Machine-learning estimates, not calculations

At the estimated HSE06 hybrid DFT level, interstitial K next to interstitial K in zinc-blende GaAs [F-43m] shows a pairing energy (positive = bound) for (K_i-K_i)^{••} from K_i^{•} + K_i^{•} of -0.25 eV.

At the ML-HSE06 hybrid DFT level, the Lu_Hf–Sc_Hf pair in polar orthorhombic HfO2 [Pca21] shows a pairing energy (positive = bound) for (Lu_Hf-Sc_Hf)^{••} from Lu_Hf^{•} + Sc_Hf^{•} of 0.82 eV.

According to surrogate HSE06 hybrid DFT, the Mo_Al–Y_Al pair in α-Al2O3 [R-3c] has a pairing energy (positive = bound) for (Mo_Al-Y_Al)′′ from Mo_Al′′ + Y_Al^{×} of 0.59 eV.

According to ML-predicted HSE06 hybrid DFT, the C_Al–Zr_Al pair in aluminum nitride (AlN) has a pairing energy (positive = bound) for (C_Al-Zr_Al)^{•} from C_Al^{×} + Zr_Al^{•} of 1 eV.

According to ML-HSE06 hybrid DFT, the Lu_Si–V_O pair in alpha-quartz SiO2 [P3221] (remark: shallow levels aren't counted) has a trap depth E_c − E_t (-1/+1) of 3.34 eV.

At the estimated HSE06 hybrid DFT level, the Ga_Mo–Zr_Mo pair in molybdenite (MoS2) [P63/mmc] shows a pairing energy (positive = bound) for (Ga_Mo-Zr_Mo)′′ from Ga_Mo^{×} + Zr_Mo′′ of 0.37 eV.

According to ML-HSE06 hybrid DFT, the Ga_O–La_Ge pair in α-quartz GeO2 [P3121] has a pairing energy (positive = bound) for E_F = E_v + E_g/2 of 2.86 eV.

At the estimated HSE06 hybrid DFT level, the Al_Si–In_Si pair in β-Si3N4 [P63/m] (remark: shallow levels aren't counted) shows a trap level E_t − E_v (-2/-1) of 1.53 eV.